Estimates, from a fitted model

For each compound: ML-estimated ΔH_f [eV/atom]; ML-estimated atomic volume [Å³ per atom]; ML-estimated thermal conductivity [W/(m K)]
Lu2Na2Si4C3 = -0.31, 15.66, 15.6
Rh3O4 = -0.88, 10.58, 16.1
Ba2AgBS2F16 = -2.55, 15.35, 0.68
Na6Ti2O7 (P21/c) = -2.48, 14.03, 2.66
NaSi0.05C0.95NO = -1.08, 13.96, 2.66
In3Os = -0.09, 22.4, 3.38
Sr2MgCrN3 = -0.93, 16.35, 2.52
Eu3ClO4 = -3.31, 16.18, 3.85